Learned estimates of DFT results for possibly hypothetical materials (not first-principles results).

ML-RPBE run on Mn2Fe3Si2Ir2 (space group #88), (112) face finished: ΔE_ads(OH) at the RPBE level = -0.6 eV